Estimates, from a fitted model

For each compound: ML-estimated a lattice parameter [nm]; ML-estimated atomic volume [Å³/atom]
RuY6Te2 (P-62m): 0.840 27
Ca0.96Fe3.97Sr0.03Sb11.94 (Im-3): 0.922 22
RhNbS4 (P42/mnm): 0.5707 18.3
AlSiGaFeAu (Pm-3m): 0.4287 15.0
Tm0.92Dy0.08Al2 (Fd-3m): 0.807 19.9
Cu2Zn0.78Mn0.22SnS4 (I-4): 0.5560 20
Ni4PrB (P6/mmm): 0.4926 13.0
Co5B0.15Si2.85 (P6_3/mcm): 0.636 11.0